Surrogate-model predictions

When a Na_i-Ge_Al pair in aluminium nitride (AlN) is calculated with ML-estimated HSE06, the binding energy (positive if they attract) (Ge_Al(-1) + Na_i(-1) → Ge_Al–Na_i(-2)) is 1.26 eV. When a Ni_i-Be_In pair in bixbyite indium sesquioxide (#206) is calculated with ML-predicted HSE06, the binding energy (positive if they attract) (between neutral defects) is 2.72 eV. We ran ML-estimated HSE06 on a Zn_i-I_O pair in zinc(II) oxide (ZnO) and found that its binding energy (positive if they attract) (I_O(+1) + Zn_i(+2) → I_O–Zn_i(+3)) is -0.85 eV. When Si on La's site next to Zn on Al's site in rhombohedral LaAlO3 (R-3c) is calculated with ML-HSE06, the binding energy (positive if they attract) (Si_La(+1) + Zn_Al(-1) → Si_La–Zn_Al(0)) is 0.5 eV. When an In_Hf-Cu_Zr pair in monoclinic hafnium zirconate (HfZrO4) (#7) (an ordered alloy) is calculated with ML-estimated HSE06, the binding energy (positive if they attract) (between neutral defects) is 0.91 eV. We ran estimated HSE06 on a Re_Zr-Mg_Zr pair in tetragonal zirconium orthosilicate (ZrSiO4) (#141) and found that its binding energy (positive if they attract) (Mg_Zr(0) + Re_Zr(+3) → Mg_Zr–Re_Zr(+3)) is 0 eV. When a Mn_i-Cr_i pair in elemental silicon (Si) is calculated with ML-HSE06, the binding energy (positive if they attract) (Cr_i(+1) + Mn_i(0) → Cr_i–Mn_i(+1)) is 0.94 eV. We ran ML-predicted HSE06 on a Fe_Ga-F_As pair in gallium(III) arsenide (GaAs) and found that its binding energy (positive if they attract) (F_As(+2) + Fe_Ga(-1) → F_As–Fe_Ga(+1)) is 1.27 eV. When a Ge_B-C_As pair in cubic boron monoarsenide (#216) is calculated with ML-predicted HSE06, the binding energy (positive if they attract) (Fermi level at mid-gap) is 1 eV. We ran surrogate HSE06 on F on N's site next to interstitial Be in wurtzite GaN (P63mc) and found that its binding energy (positive if they attract) (F_N(+2) + Be_i(+2) → F_N–Be_i(+4)) is -1.8 eV. We ran ML-HSE06 on a V_O-Zr_Ti pair in rutile titania (#136) and found that its binding energy (positive if they attract) (between neutral defects) is -0.24 eV. We ran ML-predicted HSE06 on interstitial Li next to interstitial N in α-quartz SiO2 (P3221) and found that its binding energy (positive if they attract) (Li_i(+1) + N_i(+1) → Li_i–N_i(+2)) is -1.13 eV.